All values below are estimates from a machine-learned model of what the named method would give, not calculations or measurements. Some random noise has been added.

Property: complex binding energy (neutral pair from neutral constituents, isolated defects minus complex); system: Nb on Si's site next to Sc on Si's site in diamond cubic Si (Fd-3m); ML-predicted HSE06 value: 3.1 eV.
Within the ML-predicted HSE06 approximation, the binding energy for neutral pair from neutral constituents (energy released on pairing) for vanadium in an interstitial position next to lithium on the zinc site in zinc oxide takes the value 4.49 eV.
If you need the binding energy (neutral pair relative to its separate neutral parts, positive if bound) for Te substituting for S immediately neighbouring one Si atom in place of a host Mo atom in ML MoS₂, ML-predicted HSE06 gives 0.71 eV.
The ML-predicted r2SCAN prediction for the relaxed separation work of Bi (0001) on CuAl2-type Ta₂Si (101) with 1.1e15 H atoms per square centimetre where the two meet (remark: not checked against measurements) is 0.5 J m-2.
The ML-predicted r2SCAN value of the interfacial dopant segregation energy for Cr at an interstitial site located at the SiGe (110)/NiSi₂ (fluorite type) boundary (remark: an idealized interface) is about -2.2 eV.
Q: What is the ML-predicted r2SCAN+rVV10 relaxed adhesion energy (work per area to split the interface, minimized over which surface keeps the impurity) for an interface holding C at a dose of 4.2e14 cm^-2 between Al (111) and TiSi-terminated Mn5Si3-type Ti₅Si₃ (0001) (remark: this method has passed no lab check, and failed one on pairs that react)? A: 2.69 J m-2.
According to ML-predicted r2SCAN, the segregation energy (dopant energy at the best interface site minus that inside the semiconductor) for an interface between ZrGe₂ (C49) and Si (001) containing an extra Ni atom between lattice sites (remark: an idealized interface) equals -1.4 eV.
The minimum segregation energy (interface minus semiconductor interior, at the most favourable site) for LaGe on Si (110) with one Ge atom in place of a host Si atom at the interface (remark: an idealized interface), according to ML-predicted r2SCAN, is -0.6 eV.
The ML-predicted HSE06 data give the binding energy (positive if they attract) (between neutral defects) for the complex formed by substitutional bromine on the nitrogen site and substitutional phosphorus on the gallium site in wurtzite gallium mononitride (P6_3mc, no. 186) as 0.12 eV.
Here the separation energy per unit area (after relaxation, impurity kept on the side that minimizes the energy) for N-terminated ε-Fe2N-type Ta₂N (112̄1) coated with Ag (111), with 6.9 Cl atoms per square nanometre at the boundary (remark: this method has passed no lab check, and failed one on pairs that react) is given by ML-predicted r2SCAN+rVV10 as 0.57 J m-2.
Result for a single N atom replacing Si at the ZrMo₂/Si (001) interface (remark: an idealized interface), ML-predicted r2SCAN level, bulk-to-interface transfer energy (dopant energy at the best interface site minus that in the semiconductor): about -2.8 eV.
